Short answer: ML-estimated static dielectric constant of Cr2Fe2O5 is 15.8.
Short answer: ML-estimated static dielectric constant of CeTe2O8 is 85.